Machine-learning estimates, not calculations

Crystal, Space group, System, Theory, Remark, Result
monoclinic ZrO2, -, "yttrium in place of one zirconium atom next to an extra, interstitial iron atom", ML-HSE06, shallow levels aren't counted, ε(+2/+1) measured down from the conduction band edge 3.33 eV
C, Fd-3m, Be on C's site next to interstitial Cl, ML-estimated HSE06, shallow levels aren't counted, depth of the 0/-1 level below the CBM 3.21 eV